Estimated by a model fitted to DFT

P63/mmc Os(0001) on P-3m1 CaI2(0001) was studied in ML-estimated r2SCAN+rVV10 (remark: this method failed a lab check: work of separation), where its work of separation equals 0.39 J/m².
Within ML-estimated r2SCAN+rVV10, cubic La(111) on tetragonal CuAl2(101) is found to have a work of separation of 2.47 J/m².
perovskite YScO3(100) on tetragonal Cu2ZnGeS4(001) was studied in ML-estimated r2SCAN+rVV10, where its work of separation equals 0.73 J/m².
Within ML-estimated r2SCAN+rVV10, pyrite-type PdAs2(111) on tetragonal TaO2(100) is found to have a work of separation of 1.12 J/m².
Within ML-estimated r2SCAN+rVV10, body-centered tetragonal In(001) on orthorhombic SiSe2(010) (remark: this method failed a lab check: work of separation) is found to have a work of separation of 0.25 J/m².
Within ML-estimated r2SCAN+rVV10, the interface between CuPd(110) and BaF2(111) (remark: this method failed a lab check: a work of adhesion's change between two substrates) is found to have a work of separation of 0.63 J/m².
Im-3m W(110) on C2/m Hf2Te(001) was studied in ML-estimated r2SCAN+rVV10, where its work of separation equals 2.49 J/m².
tetragonal Sr2Nb5O9(001) on hexagonal Pt2B(0001) was studied in ML-estimated r2SCAN+rVV10, where its work of separation equals 2.02 J/m².
Within ML-estimated r2SCAN+rVV10, SiC(110) (F-43m) on cubic SnTe(110) is found to have a work of separation of 1.67 J/m².
bcc Cs(100) on cubic InP(110) was studied in ML-estimated r2SCAN+rVV10 (remark: this method failed a lab check: work of separation), where its work of separation equals 0.86 J/m².
fcc Au(110) on orthorhombic RuP2(010) was studied in ML-estimated r2SCAN+rVV10 (remark: this method failed a lab check: work of separation), where its work of separation equals 2.15 J/m².
Within ML-estimated r2SCAN+rVV10, RuAl(110) on HfSiO4(100) (zircon structure) (remark: this method failed a lab check: a work of adhesion's change between two substrates) is found to have a work of separation of 1.01 J/m².
Within ML-estimated r2SCAN+rVV10, cubic CeO2(111) on orthorhombic RuSb2(010) is found to have a work of separation of 0.63 J/m².
Within ML-estimated r2SCAN+rVV10, Cmcm ScGe(001) on R-3m Bi(0001) is found to have a work of separation of 0.68 J/m².
Pnma PtSi(100) on P4/nmm ZrS(001) was studied in ML-estimated r2SCAN+rVV10, where its work of separation equals 1.72 J/m².
Within ML-estimated r2SCAN+rVV10, orthorhombic InGaN2(100) [wurtzite (11-20)] on trigonal SrGeTeO6(11-20) is found to have a work of separation of 1.22 J/m².
Within ML-estimated r2SCAN+rVV10, hexagonal Mo2GaC(10-10) on cubic K2Se(110) (remark: this method failed a lab check: work of separation) is found to have a work of separation of 0.73 J/m².
orthorhombic InS(101) on hexagonal K3Sb(0001) was studied in ML-estimated r2SCAN+rVV10, where its work of separation equals 0.9 J/m².
orthorhombic HfSi2(021) on orthorhombic YGe3(001) was studied in ML-estimated r2SCAN+rVV10, where its work of separation equals 1.82 J/m².
Within ML-estimated r2SCAN+rVV10, the interface between Ni(001) and Ti-terminated TiB2(0001) (remark: this method has passed no lab check, and failed one on pairs that react) is found to have a work of separation of 5.93 J/m².
Within ML-estimated r2SCAN+rVV10, P63/mmc V2AlC(0001) on Pm-3m VTc(110) is found to have a work of separation of 5.53 J/m².
Within ML-estimated r2SCAN+rVV10, P63/mmc Ti(10-10) on Fm-3m TiC(100) is found to have a work of separation of 4.06 J/m².
Within ML-estimated r2SCAN+rVV10, the interface between Mo(110) and ZrO2-terminated BaZrO3(001) (remark: this method failed a lab check: a work of adhesion's change between two substrates) is found to have a work of separation of 1.44 J/m².
fcc Pt(111) on cubic GaSb(111)A was studied in ML-estimated r2SCAN+rVV10 (remark: this method failed a lab check: work of separation), where its work of separation equals 2.6 J/m².